Surrogate-model predictions

zinc-blende CdTe, Sr interstitial [+2] by ML-HSE06 -> diffusion barrier 1.06 eV
rutile GeO2, Fe_Ge-V_Ge pair, q = -5 by estimated r2SCAN -> migration barrier 2.38 eV
rock-salt ZrN, Al_N + V_N complex by ML-predicted r2SCAN -> activation energy for migration 4.1 eV
BeO, Cr_int in the +1 charge state, wurtzite by ML-predicted r2SCAN -> kinetic barrier to long-range diffusion 1.51 eV
ZrO2 (P21/c), Fe interstitial, q = +2, monoclinic by ML-estimated HSE06 -> hopping barrier for long-range diffusion 3.23 eV
Al2O3 (R-3c), Te migration by the vacancy mechanism, corundum, on O's site, paired with a vacancy of O, charge 0 by ML-estimated r2SCAN -> migration barrier 5.05 eV
fcc Ag, Zn_Ag with a neighbouring V_Ag by ML-estimated r2SCAN -> migration barrier 0.59 eV
Si (Fd-3m), Bi migration by the vacancy mechanism, diamond-cubic, on Si's site, paired with a vacancy of Si, charge -2 by surrogate r2SCAN -> migration barrier 1.86 eV
Rh (Fm-3m), Pd substituting Rh and migrating via a Rh vacancy, fcc by estimated r2SCAN -> rate-limiting migration barrier 1.81 eV
SiC (F-43m), migration of interstitial cobalt, 3C, charge +1 by ML-predicted r2SCAN -> kinetic barrier to long-range diffusion 2.76 eV
ZnS (F-43m), Ge interstitial with charge +4, zinc-blende by ML-predicted HSE06 -> rate-limiting migration barrier 1.82 eV
Ge, Mn on interstitial sites [+3], diamond-cubic by ML-estimated HSE06 -> migration enthalpy 0.7 eV
SnO2, Pd interstitial with charge +3, rutile by estimated r2SCAN -> long-range migration barrier 0.87 eV
HfO2 (Pca21), N in interstitial configuration, q = -3, polar orthorhombic by estimated r2SCAN -> migration barrier 1.33 eV
MoS2, mobile interstitial Ta carrying total charge +3, bulk 2H by estimated HSE06 -> diffusion barrier 1.51 eV
Si3N4, diffusing Zn interstitials in the +1 charge state, β-phase by ML-estimated r2SCAN -> migration barrier 0.12 eV
fcc Ir, W_Ir bound to a nearest-neighbour Ir vacancy by surrogate r2SCAN -> activation energy for migration 2.56 eV
fluorite CaF2, Cu substituting Ca and migrating via a Ca vacancy in the -2 charge state by estimated HSE06 -> migration energy 1.85 eV
C, Se_i [+1], diamond-cubic by ML-r2SCAN -> long-range migration barrier 4.65 eV
Y2O3, N interstitial, q = -1, bixbyite by ML-estimated r2SCAN -> migration barrier 1.45 eV
bulk 2H-WSe2, Ca atom at an interstitial site in the +2 charge state by ML-r2SCAN -> migration barrier 1.51 eV
TiC (Fm-3m), tin migration by the vacancy mechanism, rock-salt, on C's site, paired with a vacancy of C by estimated r2SCAN -> activation energy for migration 5.38 eV
zinc-blende ZnTe, interstitial Si in the +1 charge state by ML-predicted r2SCAN -> kinetic barrier to long-range diffusion 0.64 eV
SrTiO3 (I4/mcm), vacancy-mediated N diffusion, tetragonal, on O's site, paired with a vacancy of O, charge -1 by ML-r2SCAN -> diffusion barrier 2.34 eV
orthorhombic Si2N2O, interstitial Ru in charge state +2 by estimated r2SCAN -> hopping barrier for long-range diffusion 0.97 eV
LiTaO3 (R3c), Br_int in charge state +3, rhombohedral by estimated HSE06 -> kinetic barrier to long-range diffusion 2.09 eV
zinc-blende GaP, Sb(i) carrying total charge +1 by estimated r2SCAN -> hopping barrier for long-range diffusion 0.92 eV
ZrSiO4, Sb atom at an interstitial site in the 0 charge state, zircon-type by ML-HSE06 -> migration enthalpy 0.37 eV
BAs (F-43m), interstitially diffusing La in charge state +3, zinc-blende by ML-r2SCAN -> hopping barrier for long-range diffusion 2.31 eV
bulk 2H-WS2, diffusing As interstitials with charge +1 by ML-predicted r2SCAN -> migration barrier 0.99 eV
In2O3 (Ia-3), Ru on interstitial sites in charge state 0, bixbyite by surrogate r2SCAN -> energy barrier for diffusion (excluding formation) 1.51 eV
YOF (R-3m), W_i carrying total charge 0, rhombohedral by ML-estimated r2SCAN -> energy barrier for diffusion (excluding formation) 1.92 eV